Surrogate-model predictions

4H-SiC, Cr on the C sublattice immediately neighbouring one N atom in place of a host C atom
functional: surrogate HSE06
complex binding energy for total charge +1: 0.32 eV